an ML model of a learned potential gives amorphous germanium lanthanum aluminum oxide (La/(Ge+La+Al) = 0.33, Al/(Ge+La+Al) = 0.33) a ρ of 4.46 g/cc.

ML-HSE06+D3 gives Al₄CdAs₄S (No. 82) an enthalpy of formation of -0.58 eV per atom.

ML-r²SCAN+rVV10 with HSE06 band edges gives barium zincate (011̄2) on a potassium phosphide (0001) substrate a band offset VBM(film) − VBM(substrate) of -2.21 eV.

ML-r²SCAN+rVV10 gives amorphous Te-Se-Sb (27 at.% Se and 25 at.% Sb, balance Te) (remark: a learned potential made the glass) a modulus of elasticity in tension of 20.0 GPa.

ML-r2SCAN gives Be₃ZnSe₄ (No. 156) (remark: without LO-TO splitting) an ω_max(Γ) of 583 cm⁻¹.

ML-r²SCAN with HSE06 band edges predicts that S on Co's site in Na2CoS5 (P63mc) (in the growth that favours it most) (remark: further charges may be stable) has an E_form (E_F at midgap) of 1.07 eV.

ML-HSE06 with spin–orbit coupling gives Al0.3125Ga0.6875As/In0.375Al0.625P on GaAs(110) (remark: this method failed a lab check) a band offset CBM(second layer) − CBM(first layer) of -0.17 eV.

ML-HSE06, on the structure from r²SCANh gives W₃Fe₄In₂Mg₄O₂₄ (No. 164) an ε_∞ (HSE06) of 5.68.